Surrogate-model predictions

When α2-Ti3Al(0001) on a trigonal AlPO4(0001) substrate is calculated with ML-predicted r2SCAN+rVV10 (remark: this method failed a lab check: work of separation), the work of separation is 2.08 J/m².
When bcc W(100) on a cubic LuRh2(100) substrate is calculated with ML-predicted r2SCAN+rVV10, the work of separation is 5.33 J/m².
We ran ML-predicted r2SCAN+rVV10 on body-centered tetragonal In(110) on an orthorhombic LiC(101) substrate (remark: this method failed a lab check: work of separation) and found that its work of separation is 0.36 J/m².
When monoclinic Pd5B2(201) on a tetragonal WB(001) substrate is calculated with ML-predicted r2SCAN+rVV10, the work of separation is 3.56 J/m².
We ran ML-predicted r2SCAN+rVV10 on hexagonal Zr3Al3C5(0001) on a hexagonal WC(10-11) substrate and found that its work of separation is 2.88 J/m².
When orthorhombic RuB2(100) on a rhombohedral RbLuS2(0001) substrate is calculated with ML-predicted r2SCAN+rVV10 (remark: this method failed a lab check: work of separation), the work of separation is 0.43 J/m².
We ran ML-predicted r2SCAN+rVV10 on Fm-3m CoSi2(111) on Pnma NiGe(001) and found that its work of separation is 2.3 J/m².
When hexagonal InGaO3(0001) on a tetragonal Ga2AsP(001) [zincblende (100)] substrate is calculated with ML-predicted r2SCAN+rVV10, the work of separation is 1.83 J/m².
We ran ML-predicted r2SCAN+rVV10 on tetragonal Nb3B2(100) on a tetragonal TaO2(110) substrate and found that its work of separation is 2.71 J/m².
When fcc Au(100) on a cubic CsCl(100) substrate is calculated with ML-predicted r2SCAN+rVV10 (remark: this method failed a lab check: work of separation), the work of separation is 0.46 J/m².
We ran ML-predicted r2SCAN+rVV10 on hexagonal Pd2Si(10-10) on a hexagonal ZnO(10-10) substrate (remark: this method failed a lab check: work of separation) and found that its work of separation is 1.75 J/m².
We ran ML-predicted r2SCAN+rVV10 on Pm-3m CoAl(110) on P-43n Ag3PO4(110) (remark: this method failed a lab check: work of separation) and found that its work of separation is 2.14 J/m².